These calculated values have been blurred a little, so none is exact

approximate DFT-HSE06 predicts that an aluminum-on-hafnium substitution paired with an aluminum-on-hafnium substitution (Al$_{Hf}$–Al$_{Hf}$) in monoclinic hafnia [#14] (remark: the host may rearrange around Al_Hf–Al_Hf(+2); a lower state of Al_Hf–Al_Hf(+2) may be missing; the host may rearrange around Al_Hf(+1)) has a binding energy (positive if they attract) (Fermi level at the host's own trapped hole's level) of 1.9 eV. approximate DFT-HSE06 predicts that S on C's site next to interstitial F in 4H-SiC [P63mc] has a transition level above valence band (0/-1) of 3.45 eV.